# Predictions of a model fitted to DFT for real and hypothetical materials (not simulated directly)

Compound & Space group & Case & Theory & Remark & Result \\
\hline
Br6 Cs2 Na1 Rh1 & Fm-3m & - & ML-r2SCAN+U+rVV10 & - & hole mass 3.2 m_e \\
monolayer TiS3 contacted by Pt (111) & - & - & ML-r2SCAN+rVV10 with HSE06 band edges & this method failed a lab check & electron barrier 0.2 eV \\
Bi15 Ho1 O48 W8 & P1 & - & ML-HSE06 & 4f levels left out & predicted band gap 3.6 eV \\
Gd1 S6 Y3 & R-3 & S vacancy (V_S) diffusion, ion charge: -2, path: the easiest & ML-r2SCAN on a learned potential's paths & - & migration barrier 1.1 eV \\
Ge1 I6 Mg1 & P-31c & - & ML-r2SCAN+rVV10 & - & shear modulus 8 GPa \\
F2 N6 Th5 & R-3m & - & ML-r²SCAN & - & electronic permittivity 6.3 \\
Br6 Mg1 Se2 Tl2 & I-43m & - & ML-r2SCAN+rVV10 & - & hole mass 2.7 m_e \\
Ag10 Cd3 Ge5 Mg2 S5 Se15 & Cm & In substituting for Ge, defect formation energy minimized over growth conditions & ML-r2SCAN+rVV10 with HSE06 band edges & further charges may be stable & formation energy with Fermi level in mid gap 0.4 eV \\
LiTiON & Pmmn & (021) surface & ML-r²SCAN & - & ionization potential 5.1 eV \\
Ca2Ga3Al & P63/mmc & - & ML-r²SCAN & - & formation energy -0.5 eV per atom \\
Ag3Sn on ZnO(0001) & - & - & ML-r2SCAN with HSE06 band edges & this method failed a lab check & electron barrier -0.2 eV \\
amorphous As26Se30Ga8S36 & - & - & ML-r2SCAN+D3 & a learned potential made the glass & formation energy -0.1 eV/atom \\